Output of a DFT surrogate for materials that may not exist (not simulated directly)

Crystal & Space group & Theory & Remark & Result \\
\hline
crystalline Si3Ir/a-HfSiO4 gate stack & - & ML-r2SCAN meta-GGA & a learned potential made the glass; this method failed a lab check & effective work function 4.31 eV \\
Ni3Ba2 & P63mc, hexagonal & ML-GGA-PBEsol & - & electrical resistivity at 300 K 48 micro-ohm cm \\